Estimated by a model fitted to DFT

WSi-terminated pentatungsten trisilicide (110) (W5Si3 type)–rhenium(0001) interface by ML-estimated r2SCAN+rVV10 (remark: this method has passed no lab check, and failed one on pairs that react) → work of separation 5 J m-2
P63mc PbI2(0001) [4H polytype] on Pnnm PtO2(100) by ML-estimated r2SCAN+rVV10 → work of separation 0.3 J m-2
tetragonal TaRu(101) deposited on chalcopyrite silver aluminum telluride (101) by ML-estimated r2SCAN+rVV10 (remark: this method failed a lab check: work of separation) → work of separation 1.9 J m-2
hexagonal tantalum diboride (10-11) deposited on trigonal MgAl2C2(0001) by ML-estimated r2SCAN+rVV10 (remark: this method failed a lab check: work of separation) → work of separation 1.7 J m-2
α-W(100) deposited on cubic carbon(100) by ML-estimated r2SCAN+rVV10 (remark: this method failed a lab check: work of separation) → work of separation 4.4 J m-2
Pnma Ca2Si(100) on P-3m1 BaMg2Sb2(10-11) by ML-estimated r2SCAN+rVV10 → work of separation 1 J m-2
tetragonal Ir3Si(001) deposited on fluorite-type dysprosium dihydride (110) by ML-estimated r2SCAN+rVV10 → work of separation 3.4 J m-2
hexagonal molybdenum mononitride (10-10) deposited on orthorhombic Sr3Sn2O7(100) by ML-estimated r2SCAN+rVV10 (remark: this method failed a lab check: work of separation) → work of separation 1.2 J m-2
zirconia(001) (tetragonal zirconia structure)–cerium(001) interface by ML-estimated r2SCAN+rVV10 (remark: this method failed a lab check: a work of adhesion's change between two substrates) → work of separation 1.9 J m-2
cubic TbHg(100) deposited on tetragonal barium titanate (110) by ML-estimated r2SCAN+rVV10 (remark: this method failed a lab check: work of separation) → work of separation 2.1 J m-2
cubic Nb3Pt(110) deposited on cubic Laves phase YPt2(110) by ML-estimated r2SCAN+rVV10 → work of separation 4.7 J m-2
rhombohedral LiPb(11-20) deposited on titanium disilicide (010) (Fddd) by ML-estimated r2SCAN+rVV10 → work of separation 1.3 J m-2
tetragonal dimolybdenum boride (101) deposited on zircon-type hafnium silicate (101) by ML-estimated r2SCAN+rVV10 (remark: this method failed a lab check: work of separation) → work of separation 2 J m-2
tetragonal manganese aluminum (001) deposited on rhombohedral cesium dichloroiodide (11-20) by ML-estimated r2SCAN+rVV10 (remark: this method failed a lab check: work of separation) → work of separation 1.3 J m-2
Im-3m V(100) on Im-3m Fe(110) by ML-estimated r2SCAN+rVV10 → work of separation 4.8 J m-2
rutile-type iridium oxide (100) deposited on orthorhombic Ba3P4(100) by ML-estimated r2SCAN+rVV10 (remark: this method failed a lab check: work of separation) → work of separation 2.9 J m-2